| compound | theory | remark | E_v(first layer) - E_v(second layer) [eV] |
|---|---|---|---|
| PbZrO3/Sr0.5Pb0.5Zr0.5Ge0.5O3, (001) orientation, at the in-plane lattice constant of LaScO3 | an ML model of a dielectric-dependent hybrid+SOC | this method failed a lab check | 0.2 |
| β-Al0.25In0.25Ga1.5O3/β-LuIn0.5Y0.5O3, (010) orientation, at the in-plane lattice constant of β-Ga2O3 | an ML model of a dielectric-dependent hybrid+SOC | this method failed a lab check | -0.4 |
| SrHfO3/PbTi0.25Ge0.75O3, (001) orientation, at the in-plane lattice constant of LaGaO3 | an ML model of a dielectric-dependent hybrid+SOC | this method failed a lab check | -1.3 |
| Sr0.5Ca0.5TiO3/Ba0.5Pb0.5TiO3, (001) orientation, at the in-plane lattice constant of YInO3 | an ML model of a dielectric-dependent hybrid+SOC | this method failed a lab check | -0.7 |
| KTa0.75Sb0.25O3/CaHf0.25Ti0.75O3, (001) orientation, at the in-plane lattice constant of LaScO3 | an ML model of a dielectric-dependent hybrid+SOC | this method failed a lab check | -0.2 |
| β-Al0.75Ga1.25O3/β-Al0.25In0.5Ga1.25O3 on β-In0.25Ga1.75O3(−201) | an ML model of a dielectric-dependent hybrid+SOC | this method failed a lab check | -0.3 |
| β-AlGaO3/β-Al0.75In0.5Ga0.75O3, (001) orientation, at the in-plane lattice constant of β-Al0.25Ga1.75O3 | an ML model of a dielectric-dependent hybrid+SOC | this method failed a lab check | -0.3 |
| β-Al1.5In0.25Ga0.25O3/β-Al0.75In0.25GaO3 on β-Ga2O3(−201) | an ML model of a dielectric-dependent hybrid+SOC | this method failed a lab check | -0.2 |
| β-Al0.25Ga1.75O3/β-Ga2O3 on β-Al0.5In0.5GaO3(001) | an ML model of a dielectric-dependent hybrid+SOC | this method failed a lab check | 0.0 |
| β-Al1.25In0.25Ga0.5O3/β-Al0.5In0.25Ga1.25O3, (010) orientation, at the in-plane lattice constant of β-In0.25Ga1.75O3 | an ML model of a dielectric-dependent hybrid+SOC | this method failed a lab check | -0.2 |
| NaTa0.5Nb0.5O3/Sr0.5Pb0.5HfO3, (001) orientation, at the in-plane lattice constant of LaAlO3 | an ML model of a dielectric-dependent hybrid+SOC | this method failed a lab check | -1.3 |
| Ca0.5Pb0.5Zr0.25Ti0.75O3/BaZrO3, (001) orientation, at the in-plane lattice constant of BaZrO3 | an ML model of a dielectric-dependent hybrid+SOC | this method failed a lab check | 1.3 |
| LaScO3/NaSbO3, (001) orientation, at the in-plane lattice constant of PbHfO3 | an ML model of a dielectric-dependent hybrid+SOC | this method failed a lab check | 0.3 |
| AgNbO3/K0.5Ag0.5Ta0.25Nb0.75O3, (001) orientation, at the in-plane lattice constant of NdScO3 | an ML model of a dielectric-dependent hybrid+SOC | this method failed a lab check | 0.4 |
| β-(Al0.625Ga0.375)2O3/β-Al0.5In0.25Ga1.25O3, (001) orientation, at the in-plane lattice constant of β-Al1.25Ga0.75O3 | an ML model of a dielectric-dependent hybrid+SOC | this method failed a lab check | -0.3 |
| β-Al1.25In0.25Ga0.5O3/β-AlIn0.25Ga0.75O3, (001) orientation, at the in-plane lattice constant of β-Al0.5Ga1.5O3 | an ML model of a dielectric-dependent hybrid+SOC | this method failed a lab check | -0.1 |
| Sr0.5Pb0.5ZrO3/LaInO3, (001) orientation, at the in-plane lattice constant of KTaO3 | an ML model of a dielectric-dependent hybrid+SOC | this method failed a lab check | 0.7 |
| K0.5Ag0.5NbO3/Ba0.5Ca0.5SnO3, (001) orientation, at the in-plane lattice constant of SrTiO3 | an ML model of a dielectric-dependent hybrid+SOC | this method failed a lab check | 1.1 |
| Sr0.5Pb0.5Sn0.75Ti0.25O3/Ba0.5Sr0.5Hf0.25Ti0.75O3, (001) orientation, at the in-plane lattice constant of Ba0.5Sr0.5Hf0.75Ti0.25O3 | an ML model of a dielectric-dependent hybrid+SOC | this method failed a lab check | 0.4 |
| β-(Al0.625Ga0.375)2O3/β-(Al0.375Ga0.625)2O3, (010) orientation, at the in-plane lattice constant of β-Al1.25In0.25Ga0.5O3 | an ML model of a dielectric-dependent hybrid+SOC | this method failed a lab check | -0.1 |
| PbSnO3/PbTiO3, (001) orientation, at the in-plane lattice constant of Sr0.5Pb0.5ZrO3 | an ML model of a dielectric-dependent hybrid+SOC | this method failed a lab check | -0.5 |
| β-Al0.75In0.25GaO3/β-Al0.5In0.25Ga1.25O3, (−201) orientation, at the in-plane lattice constant of β-Al0.25Ga1.75O3 | an ML model of a dielectric-dependent hybrid+SOC | this method failed a lab check | -0.1 |
| Sr0.5Ca0.5SnO3/NaSbO3 on LSAT(001) | an ML model of a dielectric-dependent hybrid+SOC | this method failed a lab check | 0.3 |
| NaTaO3/BaGeO3, (001) orientation, at the in-plane lattice constant of LaInO3 | an ML model of a dielectric-dependent hybrid+SOC | this method failed a lab check | -0.2 |